Surrogate-model predictions

- rock-salt magnesium monoxide, substitutional C impurity at the O site complexed with a substitutional Li impurity at the Mg site: ML-predicted hybrid DFT (HSE06) pairing energy for (C_O–Li_Mg)³⁻ formed from C_O²⁻ + Li_Mg⁻ (energy released on pairing) -1.04 eV
- diamond cubic elemental silicon (Fd-3m), Pd substitutional complexed with a C interstitial: surrogate hybrid DFT (HSE06) (remark: shallow levels aren't counted) (+/0) donor level above the valence band 0.18 eV
- zirconium(IV) silicate (I4_1/amd), substitutional Be impurity at the Si site complexed with a substitutional Li impurity at the Zr site: ML-estimated hybrid DFT (HSE06) (remark: shallow levels aren't counted) (2+/+) double donor level above the valence band 0.13 eV
- CuAu-I ordered InGaAs2 (P-4m2), Mo on In's site next to a vacancy of In, an ordered alloy: ML-estimated hybrid DFT (HSE06) (remark: shallow levels aren't counted) (-/2-) double acceptor level above the valence band 0.57 eV